Machine-learning estimates, not calculations

TiN (Fm-3m), Te migration by the vacancy mechanism, rock-salt, on N's site, paired with a vacancy of N
functional: ML-r2SCAN
migration enthalpy: 4.07 eV